crystal  symmetry  functional  real permittivity ε′ at 633 nm
Ga3 Ge1 In4 Y2  Amm2  ML-r2SCAN meta-GGA  -18
In2 Ir1 Pd1 Sr1  P4/nmm  ML-r2SCAN meta-GGA  -8
Bi2 In1 Ni1  P-3m1  ML-r2SCAN meta-GGA  -11
As3 Ga2 Te5 Y8 Zr1  P2/m  ML-r2SCAN+rVV10  5
Zn2P  Cmmm  ML-r2SCAN meta-GGA  13
Ge3 Ir1 Y3  Cmcm  ML-r2SCAN meta-GGA  4
La2Si4InTi3  P-4m2  ML-r2SCAN meta-GGA  4
Ag5 In1 Mg4  P4/mmm  ML-r2SCAN meta-GGA  -16
Au3Fe  Pm-3n  ML-r2SCAN meta-GGA  -11
ZnNiTi2  Cmcm  ML-r2SCAN meta-GGA  2
Ge3 Ir2 Li2  C2/m  ML-r2SCAN meta-GGA  3
As1 B2 Ta3  P63/mmc  ML-r2SCAN meta-GGA  4
La2PdP2  C2/m  ML-r2SCAN meta-GGA  9
Hf2 Mg1 S8 Ti2  P3m1  ML-r2SCAN meta-GGA  8
Bi2 K15 O10  Fm-3m  ML-r2SCAN meta-GGA  5
MgAg2Zn6  Immm  ML-r2SCAN meta-GGA  -18